Crystal	Method	Remark	Electron barrier [eV]
1L-MoS2 contacted by PdBi2	ML-r2SCAN+rVV10 with HSE06 band edges	this method failed a lab check	0.24
1L-BiOI contacted by Ti3C2Cl2	ML-r2SCAN+rVV10 with HSE06 band edges	this method failed a lab check	-0.11
1L-MoSi2N4 contacted by NiSi2(110)	ML-r2SCAN+rVV10 with HSE06 band edges	this method failed a lab check	0.93
1L-MoS2 contacted by CuZn(110)	ML-r2SCAN+rVV10 with HSE06 band edges	this method failed a lab check	0.47
1L-antimonene contacted by Au(110)	ML-r2SCAN+rVV10 with HSE06 band edges	this method failed a lab check	0.73
1L-Sb2Te3 contacted by AuAl2(111)	ML-r2SCAN+rVV10 with HSE06 band edges	this method failed a lab check	-0.37
1L-Sb2Te3 contacted by TiC(100)	ML-r2SCAN+rVV10 with HSE06 band edges	this method failed a lab check	0.01
1L-GeSe contacted by ZrN(100)	ML-r2SCAN+rVV10 with HSE06 band edges	this method failed a lab check	0.27
monolayer ZrNCl on PdBi2	ML-r2SCAN+rVV10 with HSE06 band edges	this method failed a lab check	0.14
1L-Bi2Se3 contacted by Au(100)	ML-r2SCAN+rVV10 with HSE06 band edges	this method failed a lab check	-0.71
monolayer Sb2Te3 on Pb(100)	ML-r2SCAN+rVV10 with HSE06 band edges	this method failed a lab check	-0.22
1L-ZrS2 contacted by Cr(110)	ML-r2SCAN+rVV10 with HSE06 band edges	this method failed a lab check	0.65
1L-MoS2 contacted by VN(100)	ML-r2SCAN+rVV10 with HSE06 band edges	this method failed a lab check	0.22
1L-MoSe2 contacted by Pb(110)	ML-r2SCAN+rVV10 with HSE06 band edges	this method failed a lab check	0.45
1L-PbI2 contacted by Cu(111)	ML-r2SCAN+rVV10 with HSE06 band edges	this method failed a lab check	-0.14
monolayer MoSe2 on Pd(100)	ML-r2SCAN+rVV10 with HSE06 band edges	this method failed a lab check	0.99
1L-antimonene contacted by AuAl2(111)	ML-r2SCAN+rVV10 with HSE06 band edges	this method failed a lab check	0.73
1L-HfSe2 contacted by Bi(01-12)	ML-r2SCAN+rVV10 with HSE06 band edges	this method failed a lab check	0.22
1L-phosphorene contacted by Y(0001)	ML-r2SCAN+rVV10 with HSE06 band edges	this method failed a lab check	0.70
1L-WSe2 contacted by V(110)	ML-r2SCAN+rVV10 with HSE06 band edges	this method failed a lab check	0.82
1L-ZrNCl contacted by Pb(111)	ML-r2SCAN+rVV10 with HSE06 band edges	this method failed a lab check	0.14
monolayer WS2 on Ru(11-20)	ML-r2SCAN+rVV10 with HSE06 band edges	this method failed a lab check	0.93
monolayer PbI2 on Sb(0001)	ML-r2SCAN+rVV10 with HSE06 band edges	this method failed a lab check	0.06